Estimated by a model fitted to DFT

| Crystal | Method | Remark | Ideal work of separation [J/m2] |
|---|---|---|---|
| film of monoclinic lead sesquioxide (100) on monoclinic hafnium triselenide (001) | ML-r²SCAN+rVV10 | - | 0.4 |
| film of hexagonal palladium monotelluride (0001) on cubic gallium antimonide (110) | ML-r²SCAN+rVV10 | this method failed a lab check: work of separation | 1.2 |
| calcium fluoride (110)–nickel(001) interface | ML-r²SCAN+rVV10 | this method failed a lab check: a work of adhesion's change between two substrates | 0.7 |
| Pm-3m NiAl(110) on Cmcm VB(111) | ML-r²SCAN+rVV10 | - | 3.6 |
| film of orthorhombic germanium monosulfide (001) on tetragonal hafnium oxide (001) | ML-r²SCAN+rVV10 | - | 0.4 |
| film of cubic LaCd(110) on CaFe2O4-type strontium indate (100) | ML-r²SCAN+rVV10 | this method failed a lab check: work of separation | 3.1 |
| film of bcc tantalum(100) on tetragonal Ga2AsP(100) [zincblende (110)] | ML-r²SCAN+rVV10 | this method failed a lab check: work of separation | 3.4 |
| film of cubic FeNi3(111) on α-Ga(100) | ML-r²SCAN+rVV10 | - | 3.5 |
| film of orthorhombic gold(III) oxide (110) on tetragonal lead titanate (100) | ML-r²SCAN+rVV10 | - | 2.1 |
| film of CsCl-type NdHg(100) on tetragonal zirconia(100) | ML-r²SCAN+rVV10 | this method failed a lab check: work of separation | 1.7 |
| film of cubic lanthanum monoselenide (100) on tetragonal CuBSe2(101) | ML-r²SCAN+rVV10 | this method failed a lab check: work of separation | 1.1 |
| film of tetragonal hafnium dihydride (112) on rhombohedral molybdenum diboride (10-11) | ML-r²SCAN+rVV10 | - | 2.9 |